Formula, Space group, Case, Functional, Remark, Result
orthorhombic GaV₂Ti(010) surface, "Cmcm, No. 63", -, "ML-BEEF-vdW, on RPBE's structures", -, E_ads(H) from BEEF-vdW -0.32 eV
amorphous Si29Ge12Se59, -, -, ML-r2SCAN+rVV10, a learned potential made the glass, modulus of elasticity in tension 18.5 GPa
"amorphous Ge-Te-Se (32 at.% Te and 22 at.% Se, balance Ge)", -, -, ML-r2SCAN with HSE06's shift, a learned potential made the glass; this method failed a lab check, estimated Eg (Tauc) 0.53 eV
Pnma SrHfO3(010) on Pnma SrZnO2(001), -, -, ML-r2SCAN+rVV10, this method failed a lab check, work of separation (WoS) 2.10 J m⁻²
Al₀.₆₂₅Ga₀.₃₇₅P/Al₀.₅Ga₀.₅P heterostructure grown on GaAs(001), -, -, ML-HSE06+SOC, this method failed a lab check, VBO (first layer − the second layer) -0.07 eV
tetragonal AlSr₃O₄H(100) surface, "I4/mcm, No. 140", from the bulk band edges, ML-DFT-r2SCAN, -, IP 3.16 eV
rhombohedral Pb₄AuPt₂, "R3̄m, No. 166", -, ML-DFT-r2SCAN, -, plasma frequency ωp 5.48 eV
monoclinic La₃PoO₃, "C2/m, No. 12", -, ML-DFT-r2SCAN, -, electron effective mass m* 1.65 m_0
scheelite-type LiYF₄(112) covered by TiAl(101), -, -, ML-r2SCAN+rVV10 with HSE06 band edges, -, electron Schottky barrier 3.41 eV
"P6/mmm YB2(11-20) on P63/mmc BaAgP(11-20), fit 2", -, -, ML-r2SCAN+rVV10 with HSE06 band edges, this method failed a lab check, electron Schottky barrier 0.19 eV
trigonal C₆H₁₆ClN, "P31c, No. 159", -, ML-r2SCAN+rVV10, -, ΔEf -0.26 eV/atom
amorphous SiO₂/HfO₂ stack with an oxide layer whose cations are 50% cesium and 50% vanadium, -, -, ML-DFT-r2SCAN, a learned potential made the glass; this method failed a lab check; the HfO2 is largely crystalline, gate threshold voltage shift -1.273 V
orthorhombic perovskite-type YAlO₃(010) covered by NiAl(110), -, -, ML-r2SCAN+rVV10 with HSE06 band edges, -, electron Schottky barrier 3.74 eV
Pnnm Zr2Se(010) on Pmc21 InGaN2(010) [wurtzite (10-10)], -, -, ML-r2SCAN+rVV10, this method failed a lab check, work of separation (WoS) 3.02 J m⁻²
cubic Cr₄Al₄₉U₂Y₁₂, "I4̄3d, No. 220", -, ML-DFT-r2SCAN, -, shear modulus μ 61 GPa
orthorhombic NbZr₃C₄, "Cmmm, No. 65", -, ML-DFT-r2SCAN, -, intrinsic resistivity at 300 K 20.7 μΩ cm
hexagonal AlPtTi(112̄8) surface, "P6̄2c, No. 190", -, ML-r2SCAN+rVV10, -, surface energy σ 2.21 J m⁻²
4H-SiC(0001̄) with a TiTe overlayer, -, -, ML-DFT-r2SCAN, -, specific interface energy γi 1.41 J m⁻²
RbGaO2, Pbca, "Ga migration by the interstitial mechanism, charge: 2, path: the easiest", ML-r2SCAN on a learned potential's paths, -, migration energy 0.62 eV
tetragonal BeCdTe₂, "I4̄2d, No. 122", Li_Cd defect, ML-r2SCAN+rVV10 with HSE06 band edges, further charges may be stable, acceptor ionization energy (0/-) 0.09 eV
tetragonal ZrBa₂O₄(100) surface, "I4/mmm, No. 139", from the bulk band edges, ML-DFT-r2SCAN, -, IP 4.30 eV
"amorphous Ge-Te (41 at.% Te, balance Ge)", -, -, ML-r2SCAN with HSE06's shift, a learned potential made the glass; this method failed a lab check, estimated Eg (Tauc) 0.33 eV
Os3Te2Se6, R-3, -, ML-DFT-PBEsol, -, bulk modulus B 114 GPa
monoclinic Ba₂GeSb₂, "P2₁/c, No. 14", -, ML-evGW0, -, estimated VBM–CBM gap 0.97 eV